Provenance: each value below was estimated by a machine-learned model emulating the named method, and none was calculated or measured. Some random noise has been added.

In the surrogate r2SCAN meta-GGA description of Ni(111) deposited over B at 0.13 monolayer coverage on RuO₂(110) (rutile type) (remark: not checked against measurements), the relaxed adhesion energy (work per area to split the interface, minimized over which surface keeps the impurity) is about 1.7 J/m2.
The entry for Os(0001) on ZrO2-terminated BaZrO₃(001) (cubic perovskite type) with an amount of Cl equivalent to 3/4 ML between them (remark: this method failed a lab check: a work of adhesion's change between two substrates) records the surrogate r2SCAN+rVV10 relaxed separation work as about 0.5 J/m2.
The film-substrate work of separation (including relaxation, with the impurity remaining on the surface where it is more stable) obtained with surrogate r2SCAN+rVV10 for Cu(001) in contact with Sr-terminated SrMoO₃(001) (cubic perovskite type) across an interface containing 14.0 N atoms per square nanometre (remark: this method has passed no lab check, and failed one on pairs that react) is about 0.17 J/m2.
What does surrogate r2SCAN+rVV10 give for the work of separation (relaxed separated slabs minus the joined interface, per unit area, with the impurity on its preferred side) of Pt(111) bonded to Ga-terminated Ti₂GaC(0001) (211 MAX type) with O at a dose of 8.8e14 cm^-2 in between (remark: this method has passed no lab check, and failed one on pairs that react)? 3.12 J/m2.
The surrogate r2SCAN meta-GGA number for the work of separation (relaxed separated slabs minus the joined interface, per unit area, with the impurity on its preferred side) of the W(110)/MoSi₂(101) (molybdenum disilicide type) junction incorporating an amount of O equivalent to 1/4 ML (remark: not checked against measurements) is about 2.7 J/m2.
The surrogate r2SCAN+rVV10 value of the work of adhesion (energy per area to part the interface into relaxed surfaces, leaving the impurity where the energy is lower) for NiAl(110) deposited over C at a dose of 1.2e15 cm^-2 on Hf-terminated SrHfO₃(101) (orthorhombic perovskite type) (remark: this method failed a lab check: a work of adhesion's change between two substrates) is 0.9 J/m2.
Within surrogate r2SCAN meta-GGA, the impurity-modified work of separation for Ta₃N₅(110) (pseudobrookite type) coated with Pt(111), with 0.88 ML of B at the boundary (remark: not checked against measurements) comes to about 1.9 J/m2.
